Surrogate-model predictions

estimated HSE06 predicts that the N-on-O substitution with the F_i defect as its nearest neighbour in monoclinic Ga2O3 has an energy released by the reaction N_O(+1) + F_i(0) → N_O–F_i(+1) of 1.33 eV.